Rough figures, taken from calculations and perturbed at random

[approximate HSE] baddeleyite-type hafnium oxide, calcium–tin complex (Ca_Hf–Sn_Hf): pairing energy (energy released on pairing) for Fermi energy at mid-gap = 0.2 eV
[approximate HSE] wurtzite gallium nitride in P6₃mc, No. 186, aluminum–fluorine complex (Al_Ga–F_N): pairing energy (energy released on pairing) for neutral pair from neutral constituents = 0.02 eV
[approximate HSE] hexagonal boron nitride, nitrogen–hydrogen complex (N_B–Hᵢ) (remark: some electrons of N_B–H_i(-3) may be the host's own; N_B–H_i(-3) may not be converged): (-3/-2) CTL above the VBM = 4.56 eV
[approximate HSE] zinc-blende SiGe, carbon–gallium complex (C_Si–Ga_Si), alloy in an ordered configuration (remark: C_Si–Ga_Si(-1) can rearrange into a lower defect; C_Si(0) can rearrange into a lower defect): pairing energy (energy released on pairing) for Fermi energy at mid-gap = 0.54 eV
[approximate r²SCAN] In2O3 in Ia-3, Ge migration by the interstitial mechanism, bixbyite, charge +2: migration energy (Em) for three-dimensional transport = 1.43 eV
[approximate HSE] HZO in Pc, No. 7, aluminum–tantalum complex (Al_Hf–Ta_Hf), alloy in an ordered configuration: pairing energy (energy released on pairing) for (Al_Hf-Ta_Hf)× formed from Al_Hf′ + Ta_Hf• = 0.08 eV
[approximate HSE] alpha-quartz germanium dioxide in P3₁21, No. 152, phosphorus–silicon complex (P_Ge–Si_Ge): pairing energy (energy released on pairing) for Fermi level at the host's own trapped hole's level = -0.3 eV
[approximate HSE] beta-gallium oxide, carbon–chlorine complex (C_O–Cl_O): (-1/+1) CTL above the VBM = 3.32 eV